Machine-learning estimates, not calculations

surrogate HSE06 run on BN in F-43m, Sn_B substitutional defect in the first coordination shell of one Li atom in an interstitial position finished: complex binding energy, Sn_B(-1) + Li_i(+1) → Sn_B–Li_i(0) = 2.69 eV
ML-predicted HSE06 run on alpha-Al2O3 in R-3c, complex of La on the Al sublattice and one Ni atom in an interstitial position at nearest-neighbour separation finished: complex binding energy, La_Al(0) + Ni_i(0) → La_Al–Ni_i(0) = 0.34 eV
ML-HSE06 run on bulk 2H-MoS2, Cl on S's site next to interstitial O finished: binding energy, neutral complex from neutral partners = 0.15 eV
surrogate HSE06 run on 4H-SiC in P63mc, nearest-neighbor pair of substitutional Nb on the Si sublattice and As substituting for Si finished: reaction energy gain for As_Si(+1) + Nb_Si(+1) → As_Si–Nb_Si(+2) = -0.43 eV
ML-estimated HSE06 run on hexagonal GaN, first-neighbour pair formed by Hf at a site normally held by Ga and As on the N sublattice finished: binding energy when E_F lies at mid-gap = -0.17 eV
ML-estimated HSE06 run on 2H-WS2 in P63/mmc, complex of the Ca_W substitutional defect and the W_i defect at nearest-neighbour separation finished: charge-neutral pair binding energy = 3.71 eV
ML-predicted HSE06 run on monoclinic HfO2, Ta_Hf-Li_i complex finished: fixed-charge binding energy (q = -1) = 0.42 eV
surrogate HSE06 run on diamond cubic Si, Sb-on-Si substitution as a nearest neighbour of O at a site normally held by Si finished: charge-neutral pair binding energy = 1.58 eV